Within ML-r²SCAN, Ta2Ga2C (space group P63/mmc) is found to have a R at λ = 633 nm of 51.4 %.

Within ML-r²SCAN, Co2B (dicobalt boride) (space group Immm, no. 71) is found to have a R at λ = 633 nm of 58.1 %.

As1 Ge1 Nb1 V1 (space group P6_3mc, no. 186) was studied in ML-r²SCAN, where its R at λ = 633 nm equals 50.3 %.

Cu1 Ni8 (space group I4/mmm, no. 139) was studied in ML-r²SCAN, where its R at λ = 633 nm equals 69.8 %.

Ca4OP (space group P4/mmm) was studied in ML-r²SCAN, where its R at λ = 633 nm equals 16.3 %.

Within ML-r²SCAN, Au1 Ho2 In2 (space group Immm, no. 71) is found to have a R at λ = 633 nm of 52.7 %.

Nb1 Pt5 Ru1 (space group P-31m, no. 162) was studied in ML-r²SCAN, where its R at λ = 633 nm equals 64.8 %.

As2 Cu1 Y1 (space group P4/nmm, no. 129) was studied in ML-r2SCAN+rVV10, where its R at λ = 633 nm equals 47.3 %.

Mg2TiIn2Ru (space group Fddd) was studied in ML-r²SCAN, where its R at λ = 633 nm equals 56.9 %.

Ba2 P1 Pd6 Sb1 (space group C2/m, no. 12) was studied in ML-r²SCAN, where its R at λ = 633 nm equals 47.7 %.

Within ML-r2SCAN+rVV10, ScNb2Ge5Te9 (space group I-4m2) is found to have a R at λ = 633 nm of 50.7 %.

Al2Cr3IrO12 (space group I41md) was studied in ML-r2SCAN+U, where its R at λ = 633 nm equals 17.9 %.

Au11 Ba20 Sr3 (space group Cmmm, no. 65) was studied in ML-r²SCAN, where its R at λ = 633 nm equals 63.9 %.

Within ML-r²SCAN, Ac4 Mg1 Y1 (space group C2/m, no. 12) is found to have a R at λ = 633 nm of 65.8 %.

Within ML-r2SCAN+rVV10, Au1 Ba1 La1 (space group P6_3/mmc, no. 194) is found to have a R at λ = 633 nm of 61.8 %.

Within ML-r²SCAN, Cu3 Fe1 La2 (space group Pmm2, no. 25) is found to have a R at λ = 633 nm of 60.6 %.

Within ML-r²SCAN, Be1 Ge1 Ru1 (space group I4mm, no. 107) is found to have a R at λ = 633 nm of 48.1 %.

LaPd3Li9 (space group C2/m) was studied in ML-r²SCAN, where its R at λ = 633 nm equals 68.8 %.

Within ML-r²SCAN, Ag2 Ir2 Si1 (space group P222, no. 16) is found to have a R at λ = 633 nm of 55.1 %.

Ca1 Ga3 Zr1 (space group I-4m2, no. 119) was studied in ML-r²SCAN, where its R at λ = 633 nm equals 48.6 %.

Hf4Zr2Cr3Pd2Pt (space group Cmmm) was studied in ML-r²SCAN, where its R at λ = 633 nm equals 55.5 %.

Ga5 Rh3 (space group Pnma, no. 62) was studied in ML-r²SCAN, where its R at λ = 633 nm equals 49.3 %.

Ta4WV5 (space group P4/mmm) was studied in ML-r²SCAN, where its R at λ = 633 nm equals 52.4 %.

Within ML-r²SCAN, Pd3 Si1 Sr1 (space group Imma, no. 74) is found to have a R at λ = 633 nm of 50.1 %.